Surrogate-model predictions

Q: What does ML-predicted r2SCAN+rVV10 give for Si (111) (Fd-3m) deposited on Ba5Ta4O15 (0001) (P-3m1)?
A: The ideal work of separation is 0.37 J/m^2.

Task: estimate the ML-predicted r2SCAN+rVV10 result for P6/mmm YB2(11-20) on I41/amd Sn(110).
Answer: ideal work of separation 2.15 J/m^2

Q: What does ML-predicted r2SCAN+rVV10 give for Ta4AlC3 (0001) (P63/mmc) deposited on PdSi (111) (Pnma)?
A: The ideal work of separation is 4.3 J/m^2.

Task: estimate the ML-predicted r2SCAN+rVV10 result for I4/mmm NbPd3(112) on P63/mmc La(0001).
Answer: ideal work of separation 3.03 J/m^2

Task: estimate the ML-predicted r2SCAN+rVV10 result for CoO (100) (Fm-3m) deposited on MoTe2 (0001) (P63/mmc).
Answer: ideal work of separation 0.63 J/m^2

Task: estimate the ML-predicted r2SCAN+rVV10 result for KAuO2 (001) (Pmmm) deposited on ThCu2P2 (0001) (P-3m1).
Answer: ideal work of separation 0.39 J/m^2

Task: estimate the ML-predicted r2SCAN+rVV10 result for LaMg (110) (Pm-3m) deposited on YbPd (111) (Pm-3m).
Answer: ideal work of separation 2.48 J/m^2

Task: estimate the ML-predicted r2SCAN+rVV10 result for Fm-3m CaS(100) on Ibam SiS2(010).
Answer: ideal work of separation 0.33 J/m^2

Task: estimate the ML-predicted r2SCAN+rVV10 result for Ti9Se2 (100) (Pbam) deposited on TaAs (103) (I41md).
Answer: ideal work of separation 3.81 J/m^2

Task: estimate the ML-predicted r2SCAN+rVV10 result for TmTl (110) (Pm-3m) deposited on MoTe2 (0001) (P63/mmc) (remark: this method failed a lab check: work of separation).
Answer: ideal work of separation 1.03 J/m^2

Task: estimate the ML-predicted r2SCAN+rVV10 result for Ti2InN (0001) (P63/mmc) deposited on CuNbO3 (021) (C2/m) (remark: this method failed a lab check: work of separation).
Answer: ideal work of separation 3.49 J/m^2

Task: estimate the ML-predicted r2SCAN+rVV10 result for I4/mcm Ni2B(101) on R-3c AlF3(10-11) (remark: this method failed a lab check: work of separation).
Answer: ideal work of separation 0.6 J/m^2

Q: What does ML-predicted r2SCAN+rVV10 give for Co (0001) (P63/mmc) deposited on CuBSe2 (110) (I-42d) (remark: this method failed a lab check: work of separation)?
A: The ideal work of separation is 1.75 J/m^2.

Q: What does ML-predicted r2SCAN+rVV10 give for RuB2 (001) (Pmmn) deposited on Ca4As2O (001) (I4/mmm) (remark: this method failed a lab check: work of separation)?
A: The ideal work of separation is 2.68 J/m^2.

Q: What does ML-predicted r2SCAN+rVV10 give for MgPd (100) (Pm-3m) deposited on CuTe (001) (Pmmn)?
A: The ideal work of separation is 1.35 J/m^2.

Task: estimate the ML-predicted r2SCAN+rVV10 result for Ni3Si (111) (Pm-3m) deposited on SrCO3 (100) (Pnma) (remark: this method failed a lab check: work of separation).
Answer: ideal work of separation 0.78 J/m^2